Surrogate-model predictions

- P-3m1 HfTe2(0001) on Pnma CoB(001): estimated r2SCAN+rVV10 interface separation energy 0.96 J m⁻²
- fcc rhodium(111) on top of monoclinic tantalum diantimonide (10-1): estimated r2SCAN+rVV10 interface separation energy 2.7 J m⁻²
- tetragonal molybdenum disilicide (101) on top of tetragonal lanthanum oxychloride (001): estimated r2SCAN+rVV10 (remark: this method failed a lab check: work of separation) interface separation energy 0.31 J m⁻²
- tetragonal PdHg(101) on top of hexagonal nickel antimonide (0001): estimated r2SCAN+rVV10 interface separation energy 2.53 J m⁻²
- F-43m AlSb(100) on I4/mmm Ba2ZnN2(110): estimated r2SCAN+rVV10 interface separation energy 1.43 J m⁻²
- tetragonal dimolybdenum boride (001) on top of α-Al(100): estimated r2SCAN+rVV10 interface separation energy 4.47 J m⁻²
- Fm-3m ThN(100) on Pcca BiGaO3(100): estimated r2SCAN+rVV10 (remark: this method failed a lab check: work of separation) interface separation energy 3.09 J m⁻²
- P-6m2 TaN(11-20) on P63/mmc Mg(10-10): estimated r2SCAN+rVV10 interface separation energy 2.98 J m⁻²